Compound	Space group	Functional	Effective mass of holes [m0]
trigonal Ni₁₅Ti₄O₂₄	P3̄m1, #164	ML-DFT (r2SCAN)	4.6
rhombohedral SrCd(SnO₃)₂	R3̄, #148	ML-DFT (r2SCAN)	3.9
YGeTe3	P21/c	ML-DFT (r2SCAN)	0.73
monoclinic K₂LiRhF₆	P2₁/c, #14	ML-DFT (r2SCAN)	18.4
monoclinic CaBi₂SiO₆	P2₁/c, #14	ML-r2SCAN+rVV10	2.16
triclinic RbCsAl₂Cl₈	P1̄, #2	ML-r2SCAN+U+rVV10	8.7
monoclinic RbBe₂P₃O₁₀	C2/c, #15	ML-DFT (r2SCAN)	12.6
monoclinic C₄H₆Cl₄N₂Zr	Pc, #7	ML-r2SCAN+rVV10	6.7
monoclinic Ag₂Hf(BO₃)₂	P2₁/c, #14	ML-DFT (r2SCAN)	4.4
trigonal CaVAsO₆	P3̄1c, #163	ML-DFT (r2SCAN)	5.2
hexagonal BaErAl₃SiO₃N₄	P6₃mc, #186	ML-DFT (r2SCAN)	1.73
triclinic Sn₁₈H₁₆O₅	P1̄, #2	ML-r2SCAN+rVV10	0.90
monoclinic Zr₈WMo₁₅O₆₄	Cm, #8	ML-DFT (r2SCAN)	15.6
KBa5SiAsO2	Pmn21	ML-r2SCAN+rVV10	0.57
monoclinic Ba₃Sr₂CaS₆	C2/m, #12	ML-r2SCAN+rVV10	0.97
La2(C2O4)3·6H2O	P-1	ML-r2SCAN+rVV10	10.7
tetragonal Cs₂TlSr₂F₇	I4/mmm, #139	ML-DFT (r2SCAN)	3.04
monoclinic LaInGa₂S₆	C2/c, #15	ML-DFT (r2SCAN)	1.26
monoclinic GeSiS₄	P2₁/c, #14	ML-DFT (r2SCAN)	2.77
monoclinic Mg₁₅WSi₁₆O₄₈	Cm, #8	ML-DFT (r2SCAN)	21.1
monoclinic RbCa₂Cl₅	P2₁/m, #11	ML-r2SCAN+rVV10	4.9
CoWO3(SeO4)	Pmma	ML-r2SCAN+U	7.8
triclinic NiNbO₃	P1̄, #2	ML-DFT (r2SCAN)	6.3
MgPuF6	C2/m	ML-r2SCAN+U	18.8